{"formula": "Mg3HgSe4", "sg": "P-43m", "xc": "ML-r²SCAN", "remark": "without LO-TO splitting", "highest optical phonon frequency at Γ [1/cm]": 294}